Calculated results with some random noise added

compound  system  functional  remark  migration barrier (in all three dimensions) [eV]
bixbyite Sc$_2$O$_3$  Mn$_{\mathrm{i}}$ diffusion, 2+ charge state, unpaired electrons: 5  approximate HSE06  -  1.49
zinc-blende GaSb  Zn$_{\mathrm{i}}$ diffusion, neutral charge state  approximate HSE06  At the lowest form or the saddle a carrier is only weakly bound, and spreads over much of the supercell  1.21